Estimates from a network trained on simulations for materials that may not exist (not simulated directly):

ML-DFT-r2SCAN gives melt-quenched amorphous Se-In-Sn (13 at.% In and 11 at.% Sn, balance Se) (remark: a learned potential made the glass) a low-frequency dielectric constant of 15.0.
ML-r2SCAN+rVV10 with HSE06 band edges predicts that Te on Cd's site in Zn3CdTe4 [P-4m2] (in the growth that favours it most) (remark: further charges may be stable) has a formation energy for E_F in the middle of the band gap of 1.53 eV.